Surrogate-model predictions

surrogate r²SCAN+rVV10 gives a rhodium (111)/osmium diboride (210) stack (remark: this method has passed no lab check, and failed one on pairs that react) a work of separation of 4.15 J/m². surrogate r²SCAN+rVV10 predicts that the hexagonal Ti2GaC (0001)/tetragonal zinc germanium phosphide (101) interface (remark: this method failed a lab check: work of separation) has a work of separation of 3.3 J/m². surrogate r²SCAN+rVV10 predicts that the 413 MAX phase AlTi4N3 (0001)/cubic potassium oxide (111) interface (remark: this method failed a lab check: work of separation) has a work of separation of 0.66 J/m². surrogate r²SCAN+rVV10 predicts that the rhombohedral KErS2 (10-14)/tetragonal BaHfN2 (001) interface has a work of separation of 1 J/m². surrogate r²SCAN+rVV10 gives the hexagonal tantalum disulfide (0001)/tetragonal CuAu (110) interface a work of separation of 1.22 J/m². surrogate r²SCAN+rVV10 predicts that a niobium (110)/niobium carbide (110) stack (remark: this method has passed no lab check, and failed one on pairs that react) has a work of separation of 5 J/m². surrogate r²SCAN+rVV10 predicts that Rh(111) on TaSi2(0001) (C40 structure) (remark: this method has passed no lab check, and failed one on pairs that react) has a work of separation of 5.2 J/m². surrogate r²SCAN+rVV10 gives the β′-TaRu (110)/rhombohedral RbPrSe2 (0001) interface (remark: this method failed a lab check: work of separation) a work of separation of 0.43 J/m². surrogate r²SCAN+rVV10 gives Pm-3m Rb3AuO(100) on F-43m GaAs(100) a work of separation of 1.36 J/m². surrogate r²SCAN+rVV10 predicts that the bcc vanadium (111)/hexagonal tantalum disulfide (0001) interface has a work of separation of 3.13 J/m². surrogate r²SCAN+rVV10 predicts that the rutile ruthenium dioxide (110)/marcasite-type osmium diantimonide (110) interface (remark: this method failed a lab check: work of separation) has a work of separation of 1.21 J/m². surrogate r²SCAN+rVV10 gives Cd(0001) on CdF2(111) (fluorite structure) (remark: this method failed a lab check: a work of adhesion's change between two substrates) a work of separation of 0.61 J/m². surrogate r²SCAN+rVV10 predicts that the tetragonal Rb2HgO2 (001)/ilmenite-type calcium stannate (01-12) interface has a work of separation of 0.87 J/m². surrogate r²SCAN+rVV10 predicts that the hexagonal AuSn (10-10)/hexagonal niobium diboride (10-11) interface has a work of separation of 1.5 J/m². surrogate r²SCAN+rVV10 predicts that I-42m Cu2ZnSiTe4(001) on I-42d AgGaSe2(101) has a work of separation of 0.47 J/m². surrogate r²SCAN+rVV10 predicts that the hexagonal Sc5Ge3 (10-10)/tetragonal titanium aluminide (110) interface has a work of separation of 2.62 J/m².